Estimates from a network trained on simulations for known or invented materials (not simulated directly).

crystal	symmetry	system	functional	remark	result
CsMgScO4·6H2O	F-43m	-	ML-r²SCAN	-	estimated band gap 5.10 eV
monolayer α-In2Se3 (octahedral In down) on Ga(010)	-	-	ML-r²SCAN+rVV10 with HSE06 band edges	this method failed a lab check	electron barrier -0.27 eV
single-layer Sb2Te3 supported on Y(0001)	-	-	ML-r²SCAN+rVV10	-	unrelaxed work of separation 3.94 J/m²
MoTaTiO6	P-31c	-	ML-r²SCAN+U	without LO-TO splitting	top optical phonon 777 cm⁻¹
CsSi3BP4	P-3	-	ML-HSE06	-	estimated band gap 1.84 eV
Np3Sc2BaN8	R3m	-	ML-r²SCAN	-	hole mass 12.7 m_e
ordered ZnTe0.75Se0.25	P-43m	Cu_i	an ML model of the study of a defect (r²SCAN+rVV10, against HSE06's band edges)	further charges may be stable	defect's formation energy in mid-gap, under the growth that favours it 1.34 eV
IrScBiO6	Pna21	-	ML-r²SCAN	-	hole mass 2.55 m_e
Re in the Cu matrix (T = 450 K)	-	-	ML-r²SCAN	-	free energy of segregation to grain boundaries -0.27 eV
Ge4SiSe6	Cc	Tl_Ge	an ML model of the study of a defect (r²SCAN+rVV10, against HSE06's band edges)	further charges may be stable	defect's formation energy in mid-gap, under the growth that favours it -0.02 eV
amorphous 51.6In2O3·25SnO2·18.8PbO·4.7Ga2O3	-	-	ML-r²SCAN+rVV10	a learned potential made the glass	density 6.92 g/cm³
Pd3Si	Pnma	-	ML-r²SCAN	-	resistivity at 300 K 23.6 μΩ cm